Estimated by a model fitted to DFT

Formula & Functional & Remark & Work of separation per unit area [J/m²] \\
\hline
TiRe(100) deposited on yttrium tetraboride (001) & ML-estimated r2SCAN+rVV10 & - & 5.82 \\
LaRu2(110) deposited on BaB2Se6(001) & ML-estimated r2SCAN+rVV10 & this method failed a lab check: work of separation & 1.93 \\
P63/mmc CuS(0001) on P-3m1 MgCl2(0001) & ML-estimated r2SCAN+rVV10 & this method failed a lab check: work of separation & 0.4 \\
YGa2(0001) deposited on scandium monotelluride (10-13) & ML-estimated r2SCAN+rVV10 & - & 1.92 \\